## Mo$_2$P$_4$O$_{15}$ in P2$_1$/c
ML-r2SCAN+U and HSE06 results
static dielectric constant ε$_0$: 6.9

## amorphous Ta$_{48}$Co$_{32}$P$_{20}$ alloy
ML-r2SCAN results
remark: a learned potential made the glass
formation energy per atom: -0.33 eV/atom

## Ni$_{20}$Zr$_6$P$_{13}$ in P-6, (10-10)-oriented surface
ML-r2SCAN results
surface energy γ: 1.72 J/m2

## PtNiF$_6$ in R-3, (01-12)-oriented surface, from the bulk band edges
ML-r2SCAN+U results
valence band maximum below the vacuum level: 9.09 eV